ML-r2SCAN+rVV10 with HSE06 band edges gives 1L-GeSe contacted by ZrTe2 (remark: this method failed a lab check) an electron barrier height of 1.6 eV. ML-r²SCAN predicts that monoclinic Ca3Ni2As4 in C2/m, no. 12 has a Drude plasma frequency of 2.7 eV. ML-r²SCAN gives IrSn on InP(001) an interfacial energy of 0.7 J m-2. ML-r2SCAN+rVV10 gives tetragonal BaBeS2 in P4/nmm, no. 129 (at a temperature of 300 K) a lattice thermal conductivity without isotope scattering of 4 W m-1 K-1. ML-HSE06 with spin-orbit coupling where it matters, over all directions predicts that InBiO3 in R3c has a CBM effective mass of 0.9 m_e. ML-optB86b-vdW gives triclinic In2Ga3Sb2AsSO2 in P-1, no. 2 an enthalpy of formation of -0.7 eV per atom. ML-r²SCAN gives orthorhombic Sn3Pd12Se6SO2 in Pmmm, no. 47 a bulk modulus K of 104 GPa. ML-r²SCAN gives monoclinic K3LaAc2Te6 in P2_1/m, no. 11 a static dielectric constant κ of 11. ML-r2SCAN+rVV10 with HSE06 band edges gives the GaN(110) [F-43m]/ScNbO4(010) [P2/c] heterojunction a valence band discontinuity ΔE_v (positive if higher in the film) of 1.9 eV. ML-r2SCAN+rVV10 gives Fm-3m PbF2(111) on P4/nmm LaOF(101) (remark: this method failed a lab check) a work of separation per unit area of 1.2 J m-2. ML-r2SCAN+rVV10 predicts that rhombohedral MnZr3S8 in R-3m, no. 166 has a predicted band-gap energy of 0.4 eV. ML-r²SCAN predicts that orthorhombic Sc24Ga8Co3Pt in Immm, no. 71 has an enthalpy of formation of -0.5 eV per atom. ML-r2SCAN+rVV10 with HSE06 band edges gives a Rh(001) coating on MgAl2O4(001) (spinel type) an electron barrier height of 3.6 eV. ML-r2SCAN+U+rVV10 predicts that Ba2V3O8 in Pmmn has an enthalpy of formation of -2.8 eV per atom. ML-evGW0 predicts that orthorhombic K2CdCl4 in Imma, no. 74 has a predicted band-gap energy of 6.9 eV. an ML model of a dielectric-dependent hybrid+SOC predicts that the β-(In0.125Ga0.875)2O3–β-AlIn0.25Ga0.75O3 heterointerface, pseudomorphic on β-Ga2O3(−201) (remark: this method failed a lab check) has a valence band discontinuity ΔE_v (positive if higher in the first layer) of 0.2 eV. ML-r2SCAN+D4 predicts that the (0001) surface of LiYTe2 in P-3m1 has a surface formation energy of 0.4 J m-2. ML-r2SCAN+U gives monoclinic Yb2CeSrO6 in C2/m, no. 12 an effective mass (holes) of 4 m_e. ML-r2SCAN+rVV10 with HSE06 band edges gives the SrSnO3(001) [Pnma]/TiNiSn(110) [F-43m] heterojunction, coincidence cell 3 a valence band discontinuity ΔE_v (positive if higher in the film) of -3.2 eV. ML-HSE06 predicts that tetragonal RbBaYWO6 in P4_2/mmc, no. 131 has a predicted band-gap energy of 3.9 eV. ML-PBEsol predicts that the (102) surface of PdFeC in P42/mmc has a workfunction of 4.8 eV. ML-r2SCAN+rVV10 with HSE06 band edges gives P63/mmc Zn(0001) on Fm-3m Na2Te(111) (remark: this method failed a lab check) an electron barrier height of 1.0 eV. ML-r2SCAN with HSE06 band edges gives v_{K} in hexagonal KBaLaF6 in P-6, no. 174 (remark: further charges may be stable) a (+1/0) level relative to the valence band maximum of 1.1 eV. ML-r²SCAN gives Sr2Si in Pnma an electronic dielectric constant of 12.